Estimated by a model fitted to DFT

Calculations on a film of cubic MgSe(100) on cubic SrSe(100) with ML-estimated r²SCAN+rVV10 yield a work per unit area to separate the interface into two free surfaces of 0.39 J/m². Calculations on a film of tetragonal TiAl$_{3}$(101) on cubic LiBr(100) with ML-estimated r²SCAN+rVV10 (remark: this method failed a lab check: work of separation) yield a work per unit area to separate the interface into two free surfaces of 0.35 J/m². Calculations on P63/mmc Re(10-11) on Fm-3m CoSi2(111) with ML-estimated r²SCAN+rVV10 yield a work per unit area to separate the interface into two free surfaces of 4.69 J/m². Calculations on a film of tetragonal CdGeAs$_{2}$(100) on orthorhombic Sr$_{3}$Sn$_{2}$O$_{7}$(100) with ML-estimated r²SCAN+rVV10 yield a work per unit area to separate the interface into two free surfaces of 0.64 J/m². Calculations on a film of tetragonal BaNb$_{4}$O$_{6}$(100) on rhombohedral CuGaO$_{2}$(01-12) with ML-estimated r²SCAN+rVV10 (remark: this method failed a lab check: work of separation) yield a work per unit area to separate the interface into two free surfaces of 2.05 J/m². Calculations on a film of cubic LiZn(100) on tetragonal Mo$_{5}$Si$_{3}$(100) with ML-estimated r²SCAN+rVV10 yield a work per unit area to separate the interface into two free surfaces of 2.82 J/m². With ML-estimated r²SCAN+rVV10, we obtain for Pm-3m YbIn(111) on P42/mnm CoGa3(001) a work per unit area to separate the interface into two free surfaces of 2.48 J/m². Calculations on a film of tetragonal Ba$_{2}$Nb$_{5}$O$_{9}$(001) on cubic SrMg(111) with ML-estimated r²SCAN+rVV10 yield a work per unit area to separate the interface into two free surfaces of 1.91 J/m². With ML-estimated r²SCAN+rVV10, we obtain for a film of fcc Au(111) on WC-type ZrTe(10-11) a work per unit area to separate the interface into two free surfaces of 2.37 J/m². With ML-estimated r²SCAN+rVV10, we obtain for a film of tetragonal V$_{3}$B$_{2}$(201) on tetragonal SrS$_{2}$(112) (remark: this method failed a lab check: work of separation) a work per unit area to separate the interface into two free surfaces of 3 J/m². Calculations on a film of trigonal Li$_{2}$ZrF$_{6}$(10-11) on monoclinic Nb$_{2}$O$_{5}$(001) with ML-estimated r²SCAN+rVV10 yield a work per unit area to separate the interface into two free surfaces of 1.47 J/m². With ML-estimated r²SCAN+rVV10, we obtain for C2/m Ni3Sn4(001) on Pm-3m NiAl(110) a work per unit area to separate the interface into two free surfaces of 2.2 J/m². With ML-estimated r²SCAN+rVV10, we obtain for C2/m Ni3Sn4(001) on P-3m1 PdTe2(0001) a work per unit area to separate the interface into two free surfaces of 1.22 J/m². Calculations on a film of cubic Sc$_{3}$InN(110) on orthorhombic FeAl$_{6}$(001) with ML-estimated r²SCAN+rVV10 yield a work per unit area to separate the interface into two free surfaces of 2.42 J/m². Calculations on a film of cubic ScAl$_{3}$(110) on rhombohedral BiFeO$_{3}$(11-20) with ML-estimated r²SCAN+rVV10 (remark: this method failed a lab check: work of separation) yield a work per unit area to separate the interface into two free surfaces of 3.25 J/m². Calculations on the fluorite-structured PbF$_{2}$(111)/Cr(110) interface with ML-estimated r²SCAN+rVV10 (remark: this method failed a lab check: a work of adhesion's change between two substrates) yield a reversible work per unit area to separate the interface into two free surfaces of 1.3 J/m². Calculations on a film of hexagonal Zr(10-11) on cubic TiRu(110) with ML-estimated r²SCAN+rVV10 yield a work per unit area to separate the interface into two free surfaces of 4.15 J/m². Calculations on the Si-ended X1 oxyorthosilicate-structured La$_{2}$SiO$_{5}$(010)/Hf(0001) interface with ML-estimated r²SCAN+rVV10 (remark: this method failed a lab check: a work of adhesion's change between two substrates) yield a reversible work per unit area to separate the interface into two free surfaces of 1.66 J/m². With ML-estimated r²SCAN+rVV10, we obtain for P-4m2 HgCdTe2(100) [zincblende (110)] on R-3m SrNiF6(10-10) a work per unit area to separate the interface into two free surfaces of 0.66 J/m². With ML-estimated r²SCAN+rVV10, we obtain for F-43m ScPdSb(100) on I4/mcm SrS2(001) a work per unit area to separate the interface into two free surfaces of 2.52 J/m². Calculations on Pa-3 PdAs2(100) on Pnma NiSi(111) with ML-estimated r²SCAN+rVV10 yield a work per unit area to separate the interface into two free surfaces of 2.23 J/m². Calculations on a film of cubic NdSe(100) on tetragonal WB(112) with ML-estimated r²SCAN+rVV10 yield a work per unit area to separate the interface into two free surfaces of 2.31 J/m². With ML-estimated r²SCAN+rVV10, we obtain for a film of orthorhombic AgCuS(010) on tetragonal BaTiO$_{3}$(100) a work per unit area to separate the interface into two free surfaces of 0.51 J/m². With ML-estimated r²SCAN+rVV10, we obtain for a film of orthorhombic Ir$_{2}$Si(001) on Heusler Co$_{2}$MnGe(100) a work per unit area to separate the interface into two free surfaces of 4.41 J/m². Calculations on a film of hexagonal Pd$_{2}$Si(10-10) on orthorhombic AlInN$_{2}$(110) [wurtzite (10-10)] with ML-estimated r²SCAN+rVV10 (remark: this method failed a lab check: work of separation) yield a work per unit area to separate the interface into two free surfaces of 2.34 J/m². Calculations on a film of AuCu3-type TmIn$_{3}$(100) on α-MoB(001) with ML-estimated r²SCAN+rVV10 yield a work per unit area to separate the interface into two free surfaces of 2.89 J/m². Calculations on a film of orthorhombic VB(010) on tetragonal MgF$_{2}$(110) with ML-estimated r²SCAN+rVV10 (remark: this method failed a lab check: work of separation) yield a work per unit area to separate the interface into two free surfaces of 0.98 J/m². With ML-estimated r²SCAN+rVV10, we obtain for a film of trigonal CaO$_{2}$H$_{2}$(0001) on zircon-type YVO$_{4}$(100) a work per unit area to separate the interface into two free surfaces of 0.42 J/m². With ML-estimated r²SCAN+rVV10, we obtain for Fm-3m TiC(100) on Fm-3m CsH(110) (remark: this method failed a lab check: work of separation) a work per unit area to separate the interface into two free surfaces of 0.44 J/m². With ML-estimated r²SCAN+rVV10, we obtain for a film of cubic K$_{2}$SnCl$_{6}$(100) on monoclinic TiS$_{3}$(001) a work per unit area to separate the interface into two free surfaces of 0.14 J/m². Calculations on Fm-3m Ca(110) on F-43m ZnSe(110) with ML-estimated r²SCAN+rVV10 (remark: this method failed a lab check: work of separation) yield a work per unit area to separate the interface into two free surfaces of 1.69 J/m². With ML-estimated r²SCAN+rVV10, we obtain for Pm-3m HoMg(110) on Pm-3m HfIr3(100) a work per unit area to separate the interface into two free surfaces of 4.49 J/m².